Estimated by a model fitted to DFT

monoclinic ordered Hf0.5Zr0.5O2 (space group Pc), Si-B pair (Si_Zr–B_Zr), modeled as an ordered alloy
functional: ML-predicted hybrid DFT (HSE06)
pair binding energy (neutral pair from neutral constituents, > 0 is attractive): 0.89 eV

zincblende InP, Li-Zn pair (Li_i–Zn_In)
functional: ML-hybrid DFT (HSE06)
pair binding energy (E_F at the CBM, > 0 is attractive): 0.45 eV

alpha-Al2O3 (space group R-3c), As on O's site next to La on Al's site
functional: ML-hybrid DFT (HSE06)
pair binding energy (As_O′ + La_Al× → (As_O–La_Al)′, > 0 is attractive): 0.28 eV

wurtzite GaN, Si-P pair (Si_Ga–P_Ga)
functional: surrogate hybrid DFT (HSE06)
pair binding energy (P_Ga•• + Si_Ga• → (P_Ga–Si_Ga)•••, > 0 is attractive): -0.94 eV

4H-SiC, Cr-F pair (Cr_i–F_C)
functional: surrogate hybrid DFT (HSE06)
pair binding energy (F_C× + Cr_i′ → (F_C–Cr_i)′, > 0 is attractive): 2.75 eV

rutile SnO2 (space group P42/mnm), Ni-Nb pair (Ni_i–Nb_Sn)
functional: surrogate hybrid DFT (HSE06)
pair binding energy (Nb_Sn• + Ni_i• → (Nb_Sn–Ni_i)••, > 0 is attractive): -0.31 eV

anatase TiO2 (space group I41/amd), I on O's site next to Y on Ti's site
functional: ML-predicted hybrid DFT (HSE06)
pair binding energy (E_F at midgap, > 0 is attractive): 0.15 eV

diamond cubic Si (space group Fd-3m), Al on Si's site next to interstitial Cl
functional: ML-predicted hybrid DFT (HSE06)
pair binding energy (Al_Si′ + Cl_i• → (Al_Si–Cl_i)×, > 0 is attractive): 1 eV